ML estimates (not simulated directly):

[ML-HSE] La4Al2O9 (space group No. 14), Dy at the La position (remark: further charges may be stable; 4f levels left out): E_CBM - E(+/0) = 4.90 eV
[ML-HSE] CuAl3P2Se2 (space group P-4m2), Cr on Cu's site (remark: further charges may be stable): E_CBM - E(+/0) = 0.98 eV
[ML-HSE] CaCo2O4 (space group P4122), O vacancy (remark: further charges may be stable): E_CBM - E(+/0) = 1.32 eV
[ML-HSE] Ga4Al6BiSb7As2 (space group No. 1), vacancy on the As sublattice (remark: further charges may be stable): E_CBM - E(+/0) = 0.88 eV
[ML-r2SCAN with HSE06 band edges] CuZn2InS4 (space group No. 121), Fe at the Cu position (remark: further charges may be stable): E_CBM - E(+/0) = 0.37 eV
[ML-DD-RSH-CAM] gallium trifluoride (GaF3) (space group No. 167), vacancy on the F sublattice (remark: further charges may be stable): E_CBM - E(+/0) = 2.67 eV
[ML-r2SCAN with HSE06 band edges] Ba2Si5N8 (space group No. 31), N interstitial (remark: further charges may be stable): E_CBM - E(+/0) = 3.26 eV
[ML-r2SCAN with HSE06 band edges] Ba3Sr3Ga2P2O6 (space group F-43m), P vacancy (remark: further charges may be stable): E_CBM - E(+/0) = 0.41 eV
[ML-HSE] KSbH2Cl8 (space group No. 2), vacancy on the H sublattice (remark: further charges may be stable): E_CBM - E(+/0) = 1.63 eV
[ML-HSE] EuZnAsF (space group No. 129), O at the As position (remark: further charges may be stable): E_CBM - E(+/0) = 0.52 eV
[ML-r2SCAN with HSE06 band edges] Ca3SrO4 (space group Cmmm), La on Sr's site (remark: further charges may be stable): E_CBM - E(+/0) = 0.01 eV
[ML-r2SCAN+rVV10 with HSE06 band edges] Bi2Se2S (space group Pnma), Br on Se's site (remark: further charges may be stable): E_CBM - E(+/0) = 0.00 eV
[ML-HSE] GdSn2TaV8O28 (space group No. 12), vacancy on the Sn sublattice (remark: further charges may be stable): E_CBM - E(+/0) = 2.54 eV
[ML-HSE] MgZnSe2 (space group No. 160), Tm at the Zn position (remark: further charges may be stable; 4f levels left out): E_CBM - E(+/0) = 0.03 eV
[ML-r2SCAN+rVV10 with HSE06 band edges] K3GaAs2 (space group P-1), interstitial K (remark: further charges may be stable): E_CBM - E(+/0) = 0.07 eV
[ML-HSE] yttrium(III) carbonate (Y2(CO3)3) (space group No. 199), Cl at the O position (remark: further charges may be stable): E_CBM - E(+/0) = 3.29 eV
[ML-r2SCAN with HSE06 band edges] Al2Mo3O12 (space group Pbcn), Co on Mo's site (remark: further charges may be stable): E_CBM - E(+/0) = 3.70 eV
[ML-r2SCAN with HSE06 band edges] ScGaTe3 (space group No. 62), Te interstitial (remark: further charges may be stable): E_CBM - E(+/0) = 1.07 eV
[ML-r2SCAN with HSE06 band edges] Sr7GeN6 (space group Pbcn), La on Sr's site (remark: further charges may be stable): E_CBM - E(+/0) = 0.00 eV
[ML-r2SCAN with HSE06 band edges] yttrium mononitride (YN) (space group No. 225), H in an interstitial position (remark: further charges may be stable): E_CBM - E(+/0) = 0.00 eV
[ML-HSE] Ca3Mg3Hg2Se8 (space group No. 215), Se on the Mg site (remark: further charges may be stable): E_CBM - E(+/0) = 1.42 eV
[ML-r2SCAN with HSE06 band edges] silicon carbide (SiC) (space group No. 156), P at the C position (remark: further charges may be stable): E_CBM - E(+/0) = 0.06 eV
[ML-r2SCAN with HSE06 band edges] Ba2MgGe2O7 (space group No. 113), Cl at the O position (remark: further charges may be stable): E_CBM - E(+/0) = 1.64 eV
[ML-HSE] Ti3O3N2 (space group No. 63), H in an interstitial position (remark: further charges may be stable): E_CBM - E(+/0) = 0.00 eV